# Output of a DFT surrogate for possibly hypothetical materials

Within ML-HSE06, SrCd3Br8 (R-3m) is found to have an estimated band gap of 4.0 eV. Zn8Re2TeSe3S8 (Amm2) was studied in ML-HSE06, where its estimated band gap equals 1.4 eV. Within ML-HSE06, Ce(PO4)(OH) (P21/c) is found to have an estimated band gap of 3.2 eV. Within ML-HSE06, LiCu2ZnTe4 (I-42m) is found to have an estimated band gap of 0.0 eV. H30WC20N8O6 (Pmn21) was studied in ML-HSE06, where its estimated band gap equals 2.8 eV. SrI2·H2O (Pnma) was studied in ML-HSE06, where its estimated band gap equals 4.8 eV. Within ML-HSE06, Sr2Ac2In5Se13 (Imm2) is found to have an estimated band gap of 0.1 eV. CaCu3SnTc3O12 (R-3) was studied in ML-HSE06, where its estimated band gap equals 1.8 eV. BaCdH4 (Pnma) was studied in ML-HSE06, where its estimated band gap equals 3.7 eV. Within ML-HSE06, AgTlNpCl6 (R-3) is found to have an estimated band gap of 2.8 eV. SrAs4O11 (Cmmm) was studied in ML-HSE06, where its estimated band gap equals 2.7 eV. ordered HgTe0.5Se1.5 (C2/c) was studied in ML-HSE06, where its estimated band gap equals 1.1 eV. Within ML-HSE06, Ra2PuO2(PO4)2 (C2/m) is found to have an estimated band gap of 3.2 eV. Fr3KCl4 (Cmmm) was studied in ML-HSE06, where its estimated band gap equals 5.6 eV. Ca3NpN4 (P312) was studied in ML-HSE06, where its estimated band gap equals 2.7 eV. Within ML-HSE06, PbNbO4 (Pnc2) is found to have an estimated band gap of 2.2 eV. Within ML-HSE06, BaEu2NiO5 (Immm) is found to have an estimated band gap of 2.0 eV. Na6Sb2O7 (C2/c) was studied in ML-GW (G0W0@r²SCAN), where its estimated band gap equals 4.7 eV. Within ML-HSE06, W2Fe3Al2 (R3m) is found to have an estimated band gap of 0.3 eV. Within ML-HSE06, In7RhO12 (P-1) is found to have an estimated band gap of 1.7 eV. Fe2As3Ag (Pm) was studied in ML-HSE06, where its estimated band gap equals 0.0 eV. Rb2InBF6 (R3) was studied in ML-HSE06, where its estimated band gap equals 5.1 eV. Within ML-HSE06, Cu2MgSiTe4 (I-42m) is found to have an estimated band gap of 1.6 eV. Au3Sc2GaO6 (C2/m) was studied in ML-HSE06, where its estimated band gap equals 2.2 eV. PbGe23 (Pm-3n) was studied in ML-HSE06, where its estimated band gap equals 0.6 eV. Li2GeIrN6 (R3) was studied in ML-HSE06, where its estimated band gap equals 0.0 eV. ZnBeS2 (P-4m2) was studied in ML-HSE06, where its estimated band gap equals 4.0 eV. Pt3OS2 (C2/c) was studied in ML-HSE06, where its estimated band gap equals 1.4 eV. Sr5Ag2F12 (C2/m) was studied in ML-HSE06, where its estimated band gap equals 4.5 eV. Within ML-HSE06, CuMn4GaSe8 (F-43m) is found to have an estimated band gap of 0.0 eV. RbBaVBr6 (P312) was studied in ML-HSE06, where its estimated band gap equals 2.6 eV. BeMn2P2 (I4/mmm) was studied in ML-HSE06, where its estimated band gap equals 0.0 eV.